Estimates from a network trained on simulations for real and hypothetical materials (not simulated directly).

NaCuPuS3 (Cmcm) by ML-r2SCAN -> electronic permittivity by r2SCAN 8.01